Predictions of a model fitted to DFT for known or invented materials.

Compound  Symmetry  Case  Theory  Remark  ε(0/-1) − Ev [eV]
Zn5Te4S  Imm2  Li on Zn's site  ML-r²SCAN+rVV10 with HSE06 band edges  further charges may be stable  0.03
Ba2Ge  Pnma  Ga on Ge's site  ML-r²SCAN with HSE06 band edges  further charges may be stable  0.28
IrSiS  P2_1/c, #14  P atom occupying a S lattice site (PS)  ML-r²SCAN with HSE06 band edges  further charges may be stable  0.14
YAl2InSb2P2  P-4m2, #115  Mg atom occupying an Al lattice site (MgAl)  ML-r²SCAN with HSE06 band edges  further charges may be stable  0.03
SiSe2 (silicon(IV) selenide)  P-3m1, #164  As atom occupying a Si lattice site (AsSi)  ML-r²SCAN+rVV10 with HSE06 band edges  further charges may be stable  0.79
HgCd3Te4  P-43m, #215  Li atom occupying a Hg lattice site (LiHg)  ML-DD-RSH-CAM  further charges may be stable  0.03
KInMo3O8  P3m1  Mo vacancy  ML-r²SCAN with HSE06 band edges  further charges may be stable  1.63
AgCd2GaSe4  I-42m, #121  Ca atom occupying a Ga lattice site (CaGa)  ML-r²SCAN+rVV10 with HSE06 band edges  further charges may be stable  0.21
Y2ZnS4  Pnma  Co on Zn's site  ML-r²SCAN with HSE06 band edges  further charges may be stable  2.52
Ge2Sb2S6  Pc, #7  S vacancy defect (VS)  ML-r²SCAN+rVV10 with HSE06 band edges  further charges may be stable  1.77
GeIrSe  P2_1, #4  Au atom occupying a Se lattice site (AuSe)  ML-DD-RSH-CAM  further charges may be stable  0.31
NiO2 (nickel(IV) oxide)  P-3m1, #164  Cl atom occupying an O lattice site (ClO)  ML-DFT-HSE06  further charges may be stable  1.97
CaGa4S7  Pmn2_1, #31  S vacancy defect (VS)  ML-r²SCAN with HSE06 band edges  further charges may be stable  2.83
Li2Pt(IO3)6  P3, #143  Co atom occupying a Li lattice site (CoLi)  ML-DD-RSH-CAM  further charges may be stable  4.41
Ba3AlF9  Pnma  Ni on Al's site  ML-DD-RSH-CAM  further charges may be stable  4.17
KLi4TaO5  P-1  Li vacancy  ML-r²SCAN with HSE06 band edges  further charges may be stable  1.41